Estimates, from a fitted model

Columns: ML-estimated bandgap [eV]; ML-estimated formation enthalpy [eV atom⁻¹]; ML-estimated volume per atom [Å³]
WNa₂O₃F₃ | 4.66 -2.6 13.7
Cs₀.₁NaLi₀.₉ZnS₂ | 3.44 -1.3 19.3
Pb0.97Cu0.03TiO3 | 3.50 -2.5 12.9
Ag3MoO4F | 3.03 -1.2 14.4
NbTmSr₂O₆ | 3.90 -3.4 13.8
Ag₂V₄Cd₃O₁₄ | 2.49 -1.9 13.3
Fd-3m Si0.5B0.5 | 1.27 -0.01 11.7
K2Dy2ZrBr12 | 3.63 -2.0 33
In₈Cs₂Se₁₃ | 2.04 -0.8 31
CsTl₀.₀₂₇Na₀.₈₇₃Br₃ | 2.27 -1.6 36
KF₀.₈₅Cl₀.₁₅ | 9.11 -2.8 21
Na₀.₅₆₂₅Cu₀.₁₈₇₅Ag₀.₂InTe₂ (I4̄2d, #122) | 1.14 -0.51 33
CaTiS₂.₅₅O₀.₄₅ (Pnma, #62) | 1.03 -2.0 18.7
Mn₃Se₂S | 2.84 -0.9 23
BaP1.4V0.6O6 | 2.64 -2.8 13.9
RuBiGaO₆ | 1.14 -1.4 12.1
Rb₄Ge₃Se₁₄ | 1.96 -0.66 31
Cr₀.₉Mo₀.₁O₃ | 1.51 -1.6 14.7
Sr6Mg3CrSb4O22 | 3.00 -2.6 12.7
ScBi2S4I | 1.27 -0.9 25
Nb₀.₃₉Ti₀.₆₁S₂ | 0.46 -1.3 19.2
Ge₀.₈Si₀.₂Se | 1.35 -0.33 24
In₂FeS₃.₈Se₀.₂ (Fd3̄m, #227) | 1.43 -0.69 22
RuK₂I₆ | 1.23 -0.8 38